Properties predicted by machine learning for real and hypothetical materials.

formula; method; remark; W_sep [J/m²]
film of P2₁/m ZrSe₃(001) on P4̄3m Cu₃NbSe₄(110); ML-r²SCAN+rVV10; this method failed a lab check; 0.4
film of P6₃/mmc Cr₂AlC(0001) on Fm3̄m VP(100); ML-r²SCAN+rVV10; this method failed a lab check; 4.1